The following values are all machine-learning estimates of the named functional's results, rather than calculations or measurements. Some random noise has been added.

For the association energy (neutral pair from neutral constituents, positive = bound) for the Cd_Ge-Sr_Ge complex in diamond-cubic Ge, the estimated hybrid DFT (HSE06) value is about 1.6 eV.
Within the estimated DFT (r2SCAN) approximation, the separation energy per unit area (after relaxation, impurity kept on the side that minimizes the energy) for an overlayer of Au(001) on ReB2(10-10) with N at 0.25 monolayer coverage at the buried interface (remark: not checked against measurements) takes the value 2.1 J m⁻².
Turning to one Zn atom in an interstitial position at an interface site in the Ca/SiGe(001) stack (remark: an idealized interface), the estimated DFT (r2SCAN) bulk-to-interface segregation energy amounts to -3.2 eV.
Note that the estimated hybrid DFT (HSE06) binding energy (neutral defects, energy released on pairing) for a chlorine–hafnium defect pair (Cl_O–Hfᵢ) in cassiterite (tin(IV) oxide) is -0.8 eV.
Here the interfacial work of separation (both surfaces relaxed, impurity retained by the one that binds it more strongly) for a film of Sb(0001) on LaOBr(001) with 1.89 ML of H at the interface (remark: not checked against measurements) is given by estimated DFT (r2SCAN) as about 0.18 J m⁻².
Property: binding energy of the complex (energy cost of separating the pair) for neutral defects; system: the (Si$_\text{O}$ + Ag$_\text{i}$) complex in α-tin monoxide (#129); estimated hybrid DFT (HSE06) value: 1.06 eV.
Based on estimated DFT (r2SCAN), the segregation energy (negative when the best interface site is more stable than a site inside the semiconductor) for the Ni interstitial at the plane of contact between CaGe (CrB type) and Si(001) (remark: an idealized interface) is estimated at -0.6 eV.
With exchange and correlation described by estimated DFT (r2SCAN), the bulk-to-interface segregation energy for an extra Nb atom between lattice sites in the interfacial region of Co/SiGe(110) (remark: an idealized interface) is -1.9 eV.
Property: complex binding energy (neutral pair from neutral constituents, positive means attraction); system: chlorine at an interstitial site adjacent to sodium at an interstitial site in zircon (ZrSiO4); estimated hybrid DFT (HSE06) value: 4.62 eV.
System: a single Se atom replacing Si where Sc2Pt meets Si(110) (remark: an idealized interface); functional: estimated DFT (r2SCAN); best-site segregation energy: about -1.8 eV.
The value we adopt for the estimated DFT (r2SCAN) segregation energy (dopant energy at the best interface site minus that inside the semiconductor) of an interface between La3Se4 and Ge(001) containing the Hf_i defect (remark: an idealized interface) is -2.0 eV.
Property: binding energy (energy released on pairing) for neutral defects; system: the Nb-Li pair (Nb_i–Li_i) in diamond (C); estimated hybrid DFT (HSE06) value: 3.38 eV.
The value we adopt for the estimated DFT (r2SCAN) bulk-to-interface transfer energy (dopant energy at the best interface site minus that in the semiconductor) of an extra Li atom between lattice sites at the Si(110) face beneath a layer of Ir2Si (remark: an idealized interface) is -0.8 eV.
Evaluating the dopant segregation energy (positive if the dopant prefers the semiconductor interior to every interface site) for interstitial Zr at the interface between Mo and Si(111) (remark: an idealized interface) with estimated DFT (r2SCAN) gives about -2.55 eV.
